ML-r2SCAN+rVV10 with HSE06 band edges gives rhombohedral Ge$_4$As$_2$Te$_7$(0001) deposited on orthorhombic CaNb$_2$O$_6$(100) a valence band lineup (Ge$_4$As$_2$Te$_7$ measured from CaNb$_2$O$_6$) of 1.45 eV. ML-r2SCAN+rVV10 with HSE06 band edges predicts that P213 FeSi(100) on Fd-3m Ge(110) has a valence band lineup (FeSi measured from Ge) of -0.70 eV. ML-r2SCAN+rVV10 with HSE06 band edges gives tetragonal MgGeAs$_2$(100) deposited on orthorhombic CsS(101) a valence band lineup (MgGeAs$_2$ measured from CsS) of 0.86 eV. ML-r2SCAN+rVV10 with HSE06 band edges gives cubic CdF$_2$(110) deposited on orthorhombic Sr$_2$Si(100) a valence band lineup (CdF$_2$ measured from Sr$_2$Si) of -4.97 eV. ML-r2SCAN+rVV10 with HSE06 band edges predicts that P-3m1 CaCd2P2(0001) on P-3m1 HfS2(0001) has a valence band lineup (CaCd$_2$P$_2$ measured from HfS$_2$) of 1.47 eV. ML-r2SCAN+rVV10 with HSE06 band edges predicts that cubic AlSb(110) deposited on tetragonal CuAlS$_2$(110) has a valence band lineup (AlSb measured from CuAlS$_2$) of 1.07 eV. ML-r2SCAN+rVV10 with HSE06 band edges predicts that tetragonal AlInAs$_2$(100) [zincblende (110)] deposited on tetragonal WO$_3$(001) has a valence band lineup (AlInAs$_2$ measured from WO$_3$) of 2.18 eV. ML-r2SCAN+rVV10 with HSE06 band edges gives trigonal MgBr$_2$(0001) deposited on monoclinic GdTaO$_4$(001) (remark: 4f levels left out) a valence band lineup (MgBr$_2$ measured from GdTaO$_4$) of 0.35 eV. ML-r2SCAN+rVV10 with HSE06 band edges gives cubic KF(100) deposited on orthorhombic Rb$_2$S$_3$(100) a valence band lineup (KF measured from Rb$_2$S$_3$) of -3.24 eV. ML-r2SCAN+rVV10 with HSE06 band edges gives hexagonal CdSe(10$\bar{1}$0) deposited on trigonal ZrSe$_2$(0001), lattice match 2 a valence band lineup (CdSe measured from ZrSe$_2$) of -0.07 eV. ML-r2SCAN+rVV10 with HSE06 band edges gives P3m1 CuScS2(11-20) on R-3c Ga2O3(01-12) a valence band lineup (CuScS$_2$ measured from Ga$_2$O$_3$) of 3.26 eV. ML-r2SCAN+rVV10 with HSE06 band edges predicts that cubic RbCl(100) deposited on rhombohedral Ca$_2$AsI(0001) has a valence band lineup (RbCl measured from Ca$_2$AsI) of -2.06 eV.